# Neural-network predictions for possibly hypothetical materials (not first-principles results)

Compound  Space group  Case  Method  Remark  Ionization energy [eV]
(11-3)-oriented Sn2GeS4 surface  Cm, no. 8  -  ML-r2SCAN+rVV10  -  5.3
(0001)-oriented WLi2N2 surface  P63/mmc, no. 194  -  ML-DFT-r2SCAN  -  2.4
(110)-oriented YRbFr2H5F surface  I4mm, no. 107  -  ML-DFT-r2SCAN  -  3.9
(12-32)-oriented BiScK2Se4 surface  R-3m, no. 166  -  ML-r2SCAN+rVV10  -  4.6
(102)-oriented SnIn2CdP4 surface  I-42m, no. 121  -  ML-r2SCAN+rVV10  -  5.4
(010)-oriented CoCaF4 surface  Cmc21, no. 36  -  ML-r2SCAN+rVV10  -  5.5
(10-1)-oriented TmGdRbCsO4 surface  P1, no. 1  -  ML-DFT-r2SCAN  4f levels left out  3.0
CuInO2 (copper indium oxide)  R-3m, no. 166  (01-12) facet  ML-r2SCAN+U  -  5.1
V2MoS8  P212121  (011) surface  ML-r2SCAN+D4  -  5.5
(130)-oriented InZnPSe surface  Pmn21, no. 31  -  ML-r2SCAN+rVV10  -  5.6
(100)-oriented HfPN3 surface  P21, no. 4  -  ML-DFT-r2SCAN  -  6.2
(0001)-oriented Al2SrAs2O7 surface  R32, no. 155  -  ML-DFT-r2SCAN  -  4.9
(011)-oriented BiCa4LiTe3 surface  Pm, no. 6  -  ML-r2SCAN+rVV10  -  4.2
ScGaTe2Se  P21/c  (100) surface  ML-r2SCAN+rVV10  -  5.6
Zn3TeO6 (trizinc tellurate)  Ia-3, no. 206  (110) facet  ML-DFT-r2SCAN  -  6.6
C13H15AlN2  Pna21  (110) surface  ML-r2SCAN+rVV10  -  4.9
Cu2BaGeTe4  Pc  (010) surface  ML-DFT-r2SCAN  -  4.6
(730)-oriented SnLi2SeS2 surface  Cmc21, no. 36  -  ML-DFT-r2SCAN  -  6.1
Na3GaP12  F-43m  (110) surface  ML-r2SCAN+rVV10  -  4.5
(010)-oriented Ti2CaHgO6 surface  Pmc21, no. 26  -  ML-DFT-r2SCAN  -  6.7
(11-2)-oriented Al2Ca5N6 surface  C2/c, no. 15  -  ML-DFT-r2SCAN  -  2.8
NaYS2  R-3m  (0001) surface  ML-r2SCAN+rVV10  -  3.6
(100)-oriented NdBCS surface  Cmce, no. 64  -  ML-r2SCAN+rVV10  4f levels left out  5.8
P2S3 (diphosphorus trisulfide)  Cc, no. 9  (22-3) facet  ML-r2SCAN+rVV10  -  6.0